Estimated by a model fitted to DFT

According to ML-estimated r²SCAN+rVV10, a ThN (100)/ZrSi2 (001) junction has a work of separation per unit area of 2 J m⁻². At the ML-estimated r²SCAN+rVV10 level, a BAsO4 (100)/hexagonal BN (0001) junction shows a work of separation per unit area of 0.3 J m⁻². According to ML-estimated r²SCAN+rVV10, Fm-3m PtSn2(111) on F-43m VFeSb(110) (remark: this method failed a lab check: work of separation) has a work of separation per unit area of 1.9 J m⁻². According to ML-estimated r²SCAN+rVV10, a MgCu2 (100)/K2PtS2 (001) junction (remark: this method failed a lab check: work of separation) has a work of separation per unit area of 0.9 J m⁻². According to ML-estimated r²SCAN+rVV10, Cmcm YSi(010) on Pm-3m TiTc(111) has a work of separation per unit area of 3.2 J m⁻². At the ML-estimated r²SCAN+rVV10 level, a Co2AlSi2 (01-11)/CsF (100) junction (remark: this method failed a lab check: work of separation) shows a work of separation per unit area of 0.3 J m⁻². According to ML-estimated r²SCAN+rVV10, an YB12 (110)/SnSe (100) [Pnma] junction (remark: this method failed a lab check: work of separation) has a work of separation per unit area of 1.1 J m⁻². At the ML-estimated r²SCAN+rVV10 level, a Pd (111)/GaAs (100) junction (remark: this method failed a lab check: work of separation) shows a work of separation per unit area of 3 J m⁻². At the ML-estimated r²SCAN+rVV10 level, a Tc (0001)/Ru (10-10) junction shows a work of separation per unit area of 5.6 J m⁻². According to ML-estimated r²SCAN+rVV10, a CuAl (001)/Co2MnGe (100) junction has a work of separation per unit area of 4.5 J m⁻². At the ML-estimated r²SCAN+rVV10 level, an YSi (001)/NiS (11-20) junction shows a work of separation per unit area of 2.5 J m⁻². At the ML-estimated r²SCAN+rVV10 level, a Cr (100)/FeRh (100) junction shows a work of separation per unit area of 5.4 J m⁻². At the ML-estimated r²SCAN+rVV10 level, a TbHg (110)/HgCdTe2 (100) [zincblende (110)] junction (remark: this method failed a lab check: work of separation) shows a work of separation per unit area of 1.6 J m⁻². At the ML-estimated r²SCAN+rVV10 level, a Cu2GeSe3 (010)/MgBr2 (0001) junction shows a work of separation per unit area of 0.2 J m⁻². According to ML-estimated r²SCAN+rVV10, P63/mmc V2AlC(0001) on Pn-3m Cu2O(111) (remark: this method failed a lab check: work of separation) has a work of separation per unit area of 3.9 J m⁻². At the ML-estimated r²SCAN+rVV10 level, a Ta5B6 (010)/NaF (100) junction (remark: this method failed a lab check: work of separation) shows a work of separation per unit area of 0.8 J m⁻². According to ML-estimated r²SCAN+rVV10, the HfSi (210) (FeB type)/Cd (0001) interface (remark: this method has passed no lab check, and failed one on pairs that react) has an interface separation energy of 1.5 J m⁻². At the ML-estimated r²SCAN+rVV10 level, a Bi (0001)/CoSi2 (111) junction shows a work of separation per unit area of 0.8 J m⁻². According to ML-estimated r²SCAN+rVV10, a CdF2 (110)/NaCl (100) junction has a work of separation per unit area of 0.4 J m⁻². At the ML-estimated r²SCAN+rVV10 level, a Nb3B4 (001)/AlGaAs2 (112) [zincblende (110)] junction (remark: this method failed a lab check: work of separation) shows a work of separation per unit area of 2.7 J m⁻². At the ML-estimated r²SCAN+rVV10 level, a LaYO3 (110)/B6As (0001) junction shows a work of separation per unit area of 2.8 J m⁻². According to ML-estimated r²SCAN+rVV10, P4/nmm AgLaOS(001) on Pm-3m CsPbF3(110) has a work of separation per unit area of 0.6 J m⁻². At the ML-estimated r²SCAN+rVV10 level, P63/mmc Ti2AlC(0001) on Pm-3m TbMg(100) shows a work of separation per unit area of 2.9 J m⁻². According to ML-estimated r²SCAN+rVV10, a CoF2 (100)/CeO2 (110) junction has a work of separation per unit area of 0.7 J m⁻². At the ML-estimated r²SCAN+rVV10 level, P4/mmm CoPt(100) on P63/mcm Ti5Si3(10-11) shows a work of separation per unit area of 4.9 J m⁻². According to ML-estimated r²SCAN+rVV10, the TiAl-terminated Ti3AlN (111) (antiperovskite type)/Al (001) interface (remark: this method has passed no lab check, and failed one on pairs that react) has an interface separation energy of 3.2 J m⁻². According to ML-estimated r²SCAN+rVV10, a Cr (110)/KGa3 (112) junction (remark: this method failed a lab check: work of separation) has a work of separation per unit area of 2.3 J m⁻². According to ML-estimated r²SCAN+rVV10, Fddd Sc2Te3(001) on Fm-3m AgBr(100) has a work of separation per unit area of 0.6 J m⁻². At the ML-estimated r²SCAN+rVV10 level, a Nb3Se4 (10-10)/HfSe2 (0001) junction (remark: this method failed a lab check: work of separation) shows a work of separation per unit area of 0.8 J m⁻². According to ML-estimated r²SCAN+rVV10, a Ni3P (110)/TmAu (111) junction has a work of separation per unit area of 2.8 J m⁻². According to ML-estimated r²SCAN+rVV10, Imma Zn2SnO4(100) [spinel (110)] on P6222 CrSi2(10-10) has a work of separation per unit area of 2.6 J m⁻². At the ML-estimated r²SCAN+rVV10 level, a Ta2AlC (0001)/LaGaO3 (001) junction (remark: this method failed a lab check: work of separation) shows a work of separation per unit area of 2.9 J m⁻².